Estimates from a network trained on simulations for real and hypothetical materials (not simulated directly):

monoclinic CaRuF₅ in C2/c was studied in ML-DFT (r2SCAN), where its heat of formation equals -2.8 eV atom⁻¹.
Fm-3m Co(111) on Pmc21 InGaN2(010) [wurtzite (10-10)] was studied in ML-r2SCAN+rVV10 (remark: this method failed a lab check), where its work of separation equals 2.6 J m-2.